ML-r2SCAN+rVV10 predicts that Be3Hg2N10O30 [#1] has a predicted VBM–CBM gap of 2.73 eV.

ML-r2SCAN+rVV10 predicts that the (10-14) surface plane of thallium cerium chloride (TlCeCl6) [#146] has a surface energy per unit area of 0.18 J/m^2.